Neural-network predictions.

cubic RbGeI<sub>3</sub>(110) with a cubic TaN(100) overlayer / ML-r²SCAN+rVV10 with HSE06 band edges (remark: this method failed a lab check) / electron barrier 0.28 eV
Pm-3m FeNi3(110) on Ia-3 La2O3(110) / ML-r²SCAN+rVV10 with HSE06 band edges (remark: this method failed a lab check) / electron barrier 1.36 eV
cubic YNiBi(110) with a L12 VIr<sub>3</sub>(110) overlayer / ML-r²SCAN+rVV10 with HSE06 band edges (remark: this method failed a lab check) / electron barrier 0.20 eV
skutterudite IrSb<sub>3</sub>(110) with an orthorhombic CaAg(001) overlayer / ML-r²SCAN+rVV10 with HSE06 band edges (remark: this method failed a lab check) / electron barrier 0.76 eV
orthorhombic Bi<sub>2</sub>S<sub>3</sub>(100) with a tetragonal Ir<sub>3</sub>Si(001) overlayer / ML-r²SCAN+rVV10 with HSE06 band edges (remark: this method failed a lab check) / electron barrier 0.18 eV
tetragonal PbTiO<sub>3</sub>(100) with a L21 Co<sub>2</sub>MnGe(100) overlayer / ML-r²SCAN+rVV10 with HSE06 band edges (remark: this method failed a lab check) / electron barrier 0.66 eV
tetragonal CuGaTe<sub>2</sub>(110) with an α-W(110) overlayer / ML-r²SCAN+rVV10 with HSE06 band edges (remark: this method failed a lab check) / electron barrier 0.44 eV
cubic TiO<sub>2</sub>(111) with a cubic YZn(100) overlayer / ML-r²SCAN+rVV10 with HSE06 band edges (remark: this method failed a lab check) / electron barrier 0.30 eV
rhombohedral Ba<sub>3</sub>Nb<sub>2</sub>O<sub>8</sub>(01-12) with a tetragonal TiAl<sub>3</sub>(112) overlayer / ML-r²SCAN+rVV10 with HSE06 band edges (remark: this method failed a lab check) / electron barrier 1.66 eV
SiO<sub>2</sub>(001) (P4<sub>3</sub>2<sub>1</sub>2) with a trigonal Ta<sub>2</sub>C(01-11) overlayer / ML-r²SCAN+rVV10 with HSE06 band edges (remark: this method failed a lab check) / electron barrier 3.16 eV
cubic RbHgF<sub>3</sub>(110) with a TiSi<sub>2</sub>(021) (Cmcm) overlayer, lattice match 2 / ML-r²SCAN+rVV10 with HSE06 band edges (remark: this method failed a lab check) / electron barrier 0.12 eV
α-Cr<sub>2</sub>O<sub>3</sub>(0001) with a body-centered tetragonal In(001) overlayer / ML-r²SCAN+rVV10 with HSE06 band edges (remark: this method failed a lab check) / electron barrier 1.80 eV
orthorhombic SrBi<sub>2</sub>Ta<sub>2</sub>O<sub>9</sub>(100) with a hexagonal Pt<sub>2</sub>B(0001) overlayer / ML-r²SCAN+rVV10 with HSE06 band edges (remark: this method failed a lab check) / electron barrier 0.95 eV
cubic La<sub>2</sub>Hf<sub>2</sub>O<sub>7</sub>(110) with a cubic YZn(100) overlayer / ML-r²SCAN+rVV10 with HSE06 band edges (remark: this method failed a lab check) / electron barrier 1.44 eV
cubic Ca<sub>3</sub>SnO(110) with a L12 VRh<sub>3</sub>(111) overlayer / ML-r²SCAN+rVV10 with HSE06 band edges (remark: this method failed a lab check) / electron barrier 0.64 eV
P-6m2 WN(10-10) on Fm-3m CaF2(111) / ML-r²SCAN+rVV10 with HSE06 band edges (remark: this method failed a lab check) / electron barrier 3.77 eV